Learned estimates of DFT results for known or invented materials.

La4TiO4Se4 (space group C2/m), interstitial Ti
functional: ML-r2SCAN with HSE06 band edges
remark: further charges may be stable
(0/-1) CTL above the VBM: 1.57 eV

MgBa₂C₆O₆N₆ (space group R3̄), S incorporated on the N sublattice (S_N)
functional: ML-r2SCAN with HSE06 band edges
remark: further charges may be stable
(0/-1) CTL above the VBM: 5.01 eV